Approximate values: calculated results with some random noise added.

The approximate DFT-r2SCAN ε(1+/0) − E_v for a complex of a N substitutional on O and a Li substitutional on Ga (N_O–Li_Ga) in beta-Ga2O3 (No. 12) is about 1.63 eV.
[approximate r2SCAN+rVV10 with HSE06 band edges] The valence band offset (film relative to the substrate) for B2 thallium chloride (100) covered by orthorhombic Bi2TeO5(100) is -0.75 eV.
The free energy of grain boundary segregation that approximate DFT-r2SCAN assigns to the Co host with Mo solute at T = 400 K is about -0.4 eV.
The approximate DFT-r2SCAN functional places the lowest energy found relative to the nearest-neighbour configuration for defects 4.13 Å apart in charge state -1 for a complex of a F substitutional on O and a C substitutional on O (F_O–C_O) in bixbyite In2O3 at about 0.11 eV.
The barrier to migration in the [0 1 0] direction that approximate DFT-r2SCAN assigns to Pt migration by the interstitial mechanism in InGaZnO4 (P2/m, ordered crystalline, charge +2) is 2.4 eV.
Checked the approximate DFT-HSE06 impurity energy at the interface relative to the Si interior for Ge on (001) Si with N substitution for either Ge or Si at the interface (1.69×10¹⁴ per cm²) (remark: another sort of site lies lower) and got about -0.06 eV.
We report the approximate r2SCAN (Ansatz, on a learned potential's structure, mesh ang: 32) segregation energy per defect for a Σ11(113) GB in Rh with interstitial C at site 1 as about 0.05 eV.
